## Ag7NbS6 (P1), neutral S vacancy, S-rich
ML-r²SCAN+rVV10 results
formation energy E_f: 1.7 eV

## VSrSbO6 (P-31c), neutral O vacancy (Vac_O), O-rich
ML-DFT (r2SCAN) results
formation energy E_f: 2.7 eV

## Cd3Zn9Te4Se8 (Pmn21), neutral Se vacancy (VSe), Se-rich
ML-r²SCAN+rVV10 results
formation energy E_f: 3.2 eV

## Ag4CaP2 (Cmmm), neutral P vacancy (VP), P-rich
ML-DFT (r2SCAN) results
formation energy E_f: 1.4 eV